According to ML-DFT-r2SCAN, SrNi4 (I4/mmm) has an upper limit of the phonon spectrum of 272 1/cm.
At the ML-r²SCAN+rVV10 level, ordered SrTe0.8S0.2 (I4/mmm) shows an upper limit of the phonon spectrum of 228 1/cm.
At the ML-DFT-r2SCAN level, Ru3Cu (I-43m) shows an upper limit of the phonon spectrum of 265 1/cm.
According to ML-r²SCAN+U, Sr2MnThO6 (C2/m) has an upper limit of the phonon spectrum of 774 1/cm.